Surrogate-model predictions (not calculations)

| compound | symmetry | case | functional | remark | result |
|---|---|---|---|---|---|
| P$\bar{6}$m2 MoP(10$\bar{1}$1)/Pmn2$_1$ Cu$_2$MgSiSe$_4$(010) Schottky contact | - | - | ML-r²SCAN+rVV10 with HSE06 band edges | this method failed a lab check | Schottky barrier height for electrons 1.02 eV |
| ZnSiAsP | I2$_1$2$_1$2$_1$ | As$_{P}$ defect, at the chemical potential limit most favorable to the defect | ML-r²SCAN with HSE06 band edges | further charges may be stable | formation energy with the Fermi level at midgap -0.02 eV |
| Tl(0001) on VB(111) (CrB structure) | - | - | ML-r²SCAN+rVV10 | this method failed a lab check | work of separation 1.64 J/m2 |
| C$_3$H$_9$N$_9$S | Cm | - | ML-r²SCAN+rVV10 | - | effective mass (holes) 9.6 m0 |
| Tl5Ag5AsPSe4S4 | Fdd2 | - | ML-r²SCAN | - | conduction-band effective mass 0.42 m0 |
| bilayer ZnPSe3 | - | - | ML-r²SCAN+rVV10 | this method failed a lab check | work of separation 0.260 J/m2 |
| interface of In$_x$Ga$_{1-x}$As (x = 0.125) with AlAs grown on GaAs(110) | - | - | ML-HSE06 + spin-orbit coupling | this method failed a lab check | VBM of In$_{0.125}$Ga$_{0.875}$As relative to AlAs 0.65 eV |
| Se$_2$S | Pc | - | ML-r²SCAN+rVV10 | - | average linear thermal expansivity at T = 300 K 20.4 ppm/°C |
| potassium protactinium tin sulfide (K$_3$PaSn$_2$S$_6$) | C2/m | V$_{S}$ defect | ML-DD-RSH-CAM | further charges may be stable | E(0/+1) - E$_{VBM}$ 1.72 eV |
| B$_{16}$H$_{10}$ | P2$_1$/c | - | ML-r²SCAN+rVV10 | - | conduction-band effective mass 3.4 m0 |
| KCu$_2$H$_3$Te$_2$O$_{10}$ | C2/m | - | ML-r²SCAN | - | conduction-band effective mass 6.0 m0 |
| niobium vanadium nitride (Nb$_2$VN$_3$) | P6$_3$/mmc | (10$\bar{1}$2)-oriented surface | ML-r²SCAN | - | r²SCAN adsorption energy of CO -2.31 eV |
| In0.1875Ga0.8125Sb/In0.875Al0.125As0.25P0.75 on GaSb(001) | - | - | ML-HSE06 + spin-orbit coupling | this method failed a lab check | CBM of In$_{0.875}$Al$_{0.125}$As$_{0.25}$P$_{0.75}$ relative to In$_{0.1875}$Ga$_{0.8125}$Sb -0.31 eV |
| amorphous Sn52Ga40W8 oxide | - | - | ML-r²SCAN | a learned potential made the glass | ε$_s$ 13.5 |
| YbB$_{12}$ (ytterbium dodecaboride) | Fm$\bar{3}$m | - | ML-DFT-LDA | - | enthalpy of formation -0.27 eV/atom |
| SrRh3Zn2 | P6/mmm | neutral Zn vacancy, Zn-rich | ML-r²SCAN | - | formation enthalpy 2.16 eV |
| K7Ca3SbP4 | P-1 | - | ML-r²SCAN+rVV10 | - | effective mass (holes) 5.3 m0 |
| Sr$_3$B$_2$S$_6$ | C2/c | Na$_{i}$ defect, at the chemical potential limit most favorable to the defect | ML-r²SCAN with HSE06 band edges | further charges may be stable | formation energy with the Fermi level at midgap 1.14 eV |
| P3$_2$21 SiO$_2$(01$\bar{1}$1) on an I$\bar{4}$2d CuInS$_2$(110) substrate | - | - | ML-r²SCAN+rVV10 | this method failed a lab check | work of separation 1.18 J/m2 |
| a-Se$_{0.73}$P$_{0.18}$Si$_{0.09}$ | - | - | ML-r²SCAN+rVV10 | a learned potential made the glass | mass density 3.71 g/cm³ |
| MgIBrO$_6$ | P$\bar{3}$ | (0001)-oriented surface | ML-r²SCAN | - | surface energy 0.22 J/m2 |
| interface of In$_{0.9375}$Ga$_{0.0625}$As$_{0.9375}$Sb$_{0.0625}$ with In$_{0.0625}$Al$_{0.625}$Ga$_{0.3125}$As$_{0.8125}$Sb$_{0.1875}$ grown on InAs(001) | - | - | ML-HSE06 + spin-orbit coupling | this method failed a lab check | VBM of In$_{0.9375}$Ga$_{0.0625}$As$_{0.9375}$Sb$_{0.0625}$ relative to In$_{0.0625}$Al$_{0.625}$Ga$_{0.3125}$As$_{0.8125}$Sb$_{0.1875}$ -0.04 eV |
| Pr$_2$Zn$_5$Sn intermetallic | Cmcm | - | ML-r²SCAN | - | bulk resistivity at room temperature 63 μΩ-cm |
| a-Si$_{0.88}$Y$_{0.05}$Ti$_{0.04}$Al$_{0.03}$O$_x$ | - | - | ML-HSE | a learned potential made the glass | predicted gap with tail states 5.30 eV |
| strontium scandium hafnium nitride (SrScHf$_2$N$_4$) | R$\bar{3}$m | - | ML-GGA-PBEsol | - | bulk elastic modulus 201 GPa |
| calcium aluminum telluride (CaAl$_4$Te$_7$) | Pmn2$_1$ | - | ML-r²SCAN+rVV10 | - | predicted band gap 2.22 eV |
| BaCuGe | P63/mmc | - | ML-r²SCAN | without LO-TO splitting | highest phonon wavenumber at q = 0 (without LO–TO splitting) 201 1/cm |
| AlCo$_2$Si$_6$GeRh$_6$ | Cm | - | ML-r²SCAN | - | modulus of rigidity 89 GPa |
| P$\bar{3}$m1 Sm$_2$O$_2$Se(01$\bar{1}$1) on a P4$_2$/nmc HfO$_2$(001) substrate | - | - | ML-r²SCAN+rVV10 | this method failed a lab check | work of separation 1.32 J/m2 |
| interface of Ba$_x$Sr$_{1-x}$HfO$_3$ (x = 0.5) with PbHf$_x$Ge$_{1-x}$O$_3$ (x = 0.25) grown on SrTiO$_3$(001) | - | - | an ML model of a dielectric-dependent hybrid + spin-orbit coupling | this method failed a lab check | CBM of PbHf$_{0.25}$Ge$_{0.75}$O$_3$ relative to Ba$_{0.5}$Sr$_{0.5}$HfO$_3$ -1.77 eV |
| Ag(001) bonded to BaO-ended BaZrO$_3$(001) | - | - | ML-r²SCAN+rVV10 with HSE06 band edges | - | Schottky barrier height for electrons 2.17 eV |
| ScTi2Zn3N6 | C2/m | (10-1) surface | ML-r²SCAN | - | work function 4.91 eV |